{"compound": "K₃NaNp₂Mo₃O₁₅", "space_group": "P3̄m1", "system": "300 K", "method": "ML-r2SCAN meta-GGA", "phonon thermal conductivity of the isotopically pure crystal [W m-1 K-1]": 1.6}
{"compound": "Fe₂ScSbS₅", "space_group": "C2/m", "system": "300 K", "method": "ML-r2SCAN meta-GGA", "phonon thermal conductivity of the isotopically pure crystal [W m-1 K-1]": 1.5}
{"compound": "strontium hafnium oxide (Sr₂HfO₅)", "space_group": "Pnma", "system": "300 K", "method": "ML-r2SCAN meta-GGA", "phonon thermal conductivity of the isotopically pure crystal [W m-1 K-1]": 4}
{"compound": "RaSr₃Cu₄B₄S₁₆", "space_group": "P4₂/mnm", "system": "300 K", "method": "ML-r2SCAN meta-GGA", "phonon thermal conductivity of the isotopically pure crystal [W m-1 K-1]": 0.9}
{"compound": "lithium magnesium aluminum selenide (LiMgAlSe₃)", "space_group": "I4/m", "system": "temperature: 300", "method": "ML-r2SCAN meta-GGA", "lattice contribution to the thermal conductivity at 300 K (directional average, single isotope per element, r2SCAN + BTE) [W m-1 K-1]": 2.9}
{"compound": "K₂RhH₂F₈", "space_group": "P2₁/c", "method": "ML-r2SCAN meta-GGA", "lattice contribution to the thermal conductivity at 300 K (directional average, single isotope per element, r2SCAN + BTE) [W m-1 K-1]": 0.8}
{"compound": "Fe3(BTe3)2", "space_group": "P-1", "system": "at 300 K", "method": "ML-r2SCAN+U", "phonon thermal conductivity of the isotopically pure crystal [W m-1 K-1]": 2.6}
{"compound": "radium tantalum oxide (RaTa₂O₆)", "space_group": "P3̄1m", "system": "300 K", "method": "ML-r2SCAN meta-GGA", "phonon thermal conductivity of the isotopically pure crystal [W m-1 K-1]": 3.2}
{"compound": "K₂Sr₅Ca₃Sn₃Sb₈", "space_group": "Aea2", "system": "300 K", "method": "ML-r2SCAN+rVV10", "phonon thermal conductivity of the isotopically pure crystal [W m-1 K-1]": 0.8}
{"compound": "C12H17NOZn", "space_group": "P1", "method": "ML-r2SCAN meta-GGA", "lattice contribution to the thermal conductivity at 300 K (directional average, single isotope per element, r2SCAN + BTE) [W m-1 K-1]": 1.3}
{"compound": "cesium rubidium beryllium oxide (Cs₂Rb₄Be₂O₅)", "space_group": "P4₂/mnm", "system": "300 K", "method": "ML-r2SCAN meta-GGA", "phonon thermal conductivity of the isotopically pure crystal [W m-1 K-1]": 0.9}
{"compound": "Ba4NiP2S4", "space_group": "R3m", "system": "at 300 K", "method": "ML-r2SCAN+rVV10", "phonon thermal conductivity of the isotopically pure crystal [W m-1 K-1]": 1.5}
{"compound": "barium cerium zinc sulfide (BaCe₂ZnS₅)", "space_group": "I4/mcm", "system": "300 K", "method": "ML-r2SCAN+rVV10", "phonon thermal conductivity of the isotopically pure crystal [W m-1 K-1]": 1.4}
{"compound": "TiV2Cr3SbO14", "space_group": "P21", "system": "at 300 K", "method": "ML-r2SCAN+U", "phonon thermal conductivity of the isotopically pure crystal [W m-1 K-1]": 10}
{"compound": "K2ThF6", "space_group": "P-62m", "system": "at 300 K", "method": "ML-r2SCAN meta-GGA", "phonon thermal conductivity of the isotopically pure crystal [W m-1 K-1]": 1.9}
{"compound": "rubidium sulfide (Rb₂S₂)", "space_group": "Immm", "method": "ML-r2SCAN+rVV10", "lattice contribution to the thermal conductivity at 300 K (directional average, single isotope per element, r2SCAN + BTE) [W m-1 K-1]": 1.4}
{"compound": "Li₂B₂MoSe₅S₂", "space_group": "P2", "system": "300 K", "method": "ML-r2SCAN meta-GGA", "phonon thermal conductivity of the isotopically pure crystal [W m-1 K-1]": 4}
{"compound": "francium bismuth antimonide (Fr₄BiSb₃)", "space_group": "P2₁", "system": "temperature: 300", "method": "ML-r2SCAN meta-GGA", "lattice contribution to the thermal conductivity at 300 K (directional average, single isotope per element, r2SCAN + BTE) [W m-1 K-1]": 0.24}
{"compound": "yttrium rhodium molybdenum oxide (YRhMoO₆)", "space_group": "P3̄1c", "system": "300 K", "method": "ML-r2SCAN meta-GGA", "phonon thermal conductivity of the isotopically pure crystal [W m-1 K-1]": 6}
{"compound": "Rb₂GaSi₄As₇", "space_group": "P2₁/m", "system": "temperature: 300", "method": "ML-r2SCAN+rVV10", "lattice contribution to the thermal conductivity at 300 K (directional average, single isotope per element, r2SCAN + BTE) [W m-1 K-1]": 2.0}
{"compound": "IrSiP₃", "space_group": "C2", "system": "300 K", "method": "ML-r2SCAN meta-GGA", "phonon thermal conductivity of the isotopically pure crystal [W m-1 K-1]": 39}
{"compound": "sodium scandium titanium sulfide (NaScTi₂S₆)", "space_group": "Ama2", "system": "temperature: 300", "method": "ML-r2SCAN meta-GGA", "lattice contribution to the thermal conductivity at 300 K (directional average, single isotope per element, r2SCAN + BTE) [W m-1 K-1]": 1.8}
{"compound": "barium zinc oxide (BaZn₃O₄)", "space_group": "P3̄m1", "system": "temperature: 300", "method": "ML-r2SCAN meta-GGA", "lattice contribution to the thermal conductivity at 300 K (directional average, single isotope per element, r2SCAN + BTE) [W m-1 K-1]": 5}
{"compound": "SrIn2O4", "space_group": "R3m", "method": "ML-r2SCAN meta-GGA", "lattice contribution to the thermal conductivity at 300 K (directional average, single isotope per element, r2SCAN + BTE) [W m-1 K-1]": 4}
{"compound": "LaScSiO₅", "space_group": "C2/c", "method": "ML-r2SCAN meta-GGA", "lattice contribution to the thermal conductivity at 300 K (directional average, single isotope per element, r2SCAN + BTE) [W m-1 K-1]": 3}
{"compound": "RuOS", "space_group": "P2₁3", "system": "300 K", "method": "ML-r2SCAN meta-GGA", "phonon thermal conductivity of the isotopically pure crystal [W m-1 K-1]": 34}
{"compound": "K₂GeSb₂", "space_group": "Ibam", "system": "300 K", "method": "ML-r2SCAN+rVV10", "phonon thermal conductivity of the isotopically pure crystal [W m-1 K-1]": 1.0}
{"compound": "BaSr7Zr8O24", "space_group": "R3c", "system": "at 300 K", "method": "ML-r2SCAN meta-GGA", "phonon thermal conductivity of the isotopically pure crystal [W m-1 K-1]": 2.4}
{"compound": "aluminum molybdenum oxide (Al₃Mo₂O₇)", "space_group": "Fmm2", "method": "ML-r2SCAN meta-GGA", "lattice contribution to the thermal conductivity at 300 K (directional average, single isotope per element, r2SCAN + BTE) [W m-1 K-1]": 21}
{"compound": "cadmium zinc selenide (CdZnSe₂)", "space_group": "I4̄2d", "method": "ML-r2SCAN meta-GGA", "lattice contribution to the thermal conductivity at 300 K (directional average, single isotope per element, r2SCAN + BTE) [W m-1 K-1]": 6}
{"compound": "CuGeBr₂Cl₄", "space_group": "P222₁", "system": "300 K", "method": "ML-r2SCAN meta-GGA", "phonon thermal conductivity of the isotopically pure crystal [W m-1 K-1]": 0.5}
{"compound": "Rb2KNpO4", "space_group": "C2/m", "method": "ML-r2SCAN meta-GGA", "lattice contribution to the thermal conductivity at 300 K (directional average, single isotope per element, r2SCAN + BTE) [W m-1 K-1]": 2.2}